Estimates, from a fitted model

Each compound, then its ML-estimated volume per atom V₀ [Å³]
YbMo2CoO8: 13.86
PrZn3Sb3 [P63/mmc]: 25.8
RbNbCl3: 26.1
La2Gd2Be2GeO10: 12.66
Ho3FeO6: 13.14
Ca2Sm2NiRuO8: 12.47
K2RbF4: 19.68
Tl3PtCl5: 28.3
LuV3O9: 14.06
Ca3LaHO4: 14.26
monoclinic CH2P2S7SrTb [No. 14]: 20.1
rhombohedral Cs3Ti7BBr20 [No. 167]: 29.4
hexagonal HoAl8Cu4 [No. 191]: 15.34
Cs6Sn3Te2P2Cl36: 30.9
GdZnH3SO7: 10.24
Na3NiCl4NO3: 18.42